CaBiO(PO4) (space group P-1, No. 2) was studied in ML-r2SCAN shifted to the HSE06 gap, where its 589 nm refractive index equals 1.91.
Within ML-r2SCAN shifted to the HSE06 gap, Ag4ZrSe4 (space group I-42m) is found to have a 589 nm refractive index of 2.91.
Within ML-r2SCAN+rVV10 shifted to the HSE06 gap, Mg3ZnS4 (space group P-43m) is found to have a 589 nm refractive index of 2.10.
cadmium diiodide (CdI2) (space group P2_12_12_1, No. 19) was studied in ML-r2SCAN shifted to the HSE06 gap, where its 589 nm refractive index equals 2.20.
Within ML-r2SCAN shifted to the HSE06 gap, ScNi3Br9 (space group C2/c, No. 15) is found to have a 589 nm refractive index of 2.12.
Within ML-r2SCAN+rVV10 shifted to the HSE06 gap, C32H34Cr2O2Bi2 (space group P-1, No. 2) is found to have a 589 nm refractive index of 2.00.
gallium monosulfide (GaS) (space group P-62c, No. 190) was studied in ML-r2SCAN+rVV10 shifted to the HSE06 gap, where its 589 nm refractive index equals 2.62.
RbK2F8 (space group C2/m, No. 12) was studied in ML-r2SCAN shifted to the HSE06 gap, where its 589 nm refractive index equals 1.57.
Rb2NaInBr6 (space group P-3m1, No. 164) was studied in ML-r2SCAN+rVV10 shifted to the HSE06 gap, where its 589 nm refractive index equals 1.81.
UO2Cl2 (space group P42/ncm) was studied in ML-r2SCAN shifted to the HSE06 gap with spin–orbit coupling, where its 589 nm refractive index equals 2.11.
Cs2ReF8 (space group Pnma, No. 62) was studied in ML-r2SCAN shifted to the HSE06 gap, where its 589 nm refractive index equals 1.56.
C35H27N3O2 (space group C2) was studied in ML-r2SCAN shifted to the HSE06 gap, where its 589 nm refractive index equals 1.88.
Pr5As3P2O20 (space group P3m1, No. 156) was studied in ML-r2SCAN shifted to the HSE06 gap, where its 589 nm refractive index equals 1.82.
Within ML-r2SCAN+rVV10 shifted to the HSE06 gap, SrLaCuTeSe2 (space group Cmcm, No. 63) is found to have a 589 nm refractive index of 2.84.
Mg2Fe2O5 (space group Ima2, No. 46) was studied in ML-r2SCAN+U shifted to the HSE06 gap, where its 589 nm refractive index equals 2.06.
Within ML-r2SCAN+U shifted to the HSE06 gap, Ba2GaSbO6 (space group C2/m, No. 12) is found to have a 589 nm refractive index of 2.02.
Within ML-r2SCAN+rVV10 shifted to the HSE06 gap, K2RuBr2Cl4 (space group C2/m) is found to have a 589 nm refractive index of 2.19.
EuHP4O12 (space group P-1, No. 2) was studied in ML-r2SCAN shifted to the HSE06 gap, where its 589 nm refractive index equals 1.57.
Hg3TiO2F6 (space group R-3m, No. 166) was studied in ML-r2SCAN+rVV10 shifted to the HSE06 gap, where its 589 nm refractive index equals 1.93.
ZnCuMg14O16 (space group P4/mmm, No. 123) was studied in ML-r2SCAN shifted to the HSE06 gap, where its 589 nm refractive index equals 1.77.
O12H8Ir2N4 (space group P-1, No. 2) was studied in ML-r2SCAN+rVV10 shifted to the HSE06 gap, where its 589 nm refractive index equals 2.22.
Ba3Al3N5 (space group P-1, No. 2) was studied in ML-r2SCAN shifted to the HSE06 gap, where its 589 nm refractive index equals 2.44.
C12H6F2O4Sn (space group Pmn2_1, No. 31) was studied in ML-r2SCAN+rVV10 shifted to the HSE06 gap, where its 589 nm refractive index equals 1.89.
Within ML-r2SCAN shifted to the HSE06 gap, Tb3CuSnS7 (space group P6_3, No. 173) is found to have a 589 nm refractive index of 2.78.